Rough figures, taken from calculations and perturbed at random.

Using approximate HSE06, we find that the solute segregation energy ΔE_seg referenced to a bulk-like site in Ge for O_i at the Ge/Si(001) heterointerface (1.69 x 10^14 cm^-2) (remark: a nearly equal site gives another shift) is -1.65 eV.
Going by approximate r2SCAN, the E_seg (relative to bulk In0.5Ga0.5As) for Sc_Al, Sc_Ga or Sc_In at the In0.5Al0.5As/In0.5Ga0.5As(001) interface (1.44 x 10^14 cm^-2) should be about 0.02 eV.
The approximate r2SCAN solute segregation energy ΔE_seg referenced to a bulk-like site in Si for the Si0.75Ge0.25/Si(110) heterojunction with Se on an interfacial Ge or Si site (0.6 x 10^14 cm^-2) (remark: the alloy is an ordered stand-in) is about -0.06 eV.
If approximate r2SCAN is used for the Si0.75Ge0.25/Si(110) heterojunction with Zn on an interfacial Ge or Si site (0.6 x 10^14 cm^-2) (remark: the alloy is an ordered stand-in), the resulting E_seg (relative to bulk Si0.75Ge0.25) is about 0.07 eV.
With exchange and correlation described by approximate r2SCAN, the solute segregation energy ΔE_seg referenced to a bulk-like site in Si for the Si0.5Ge0.5/Si(110) heterojunction with Ga on an interfacial Ge or Si site (0.6 x 10^14 cm^-2) (remark: the alloy is an ordered stand-in) is -0.23 eV.
As for substitutional N on the As site at the In0.5Al0.5As/In0.5Ga0.5As(001) interface (1.44 x 10^14 cm^-2), the E_seg (relative to bulk In0.5Ga0.5As) with approximate r2SCAN comes out at about -0.7 eV.
When substitutional Bi on the N site at the Al0.25Ga0.75N/GaN(0001) interface (2.85 x 10^14 cm^-2) is treated with approximate HSE06, the E_seg (relative to bulk Al0.25Ga0.75N) is about -0.36 eV.
